A neutral O vacancy (VO) in K₂RuO₄ (Pnma, orthorhombic) (O-rich conditions) was studied in ML-r2SCAN, where its defect formation enthalpy ΔHf equals 2.02 eV.
Within ML-r²SCAN+rVV10, a neutral Ge vacancy (VGe) in GePSe (Pnna, orthorhombic) (Ge-rich conditions) is found to have a defect formation enthalpy ΔHf of 2.10 eV.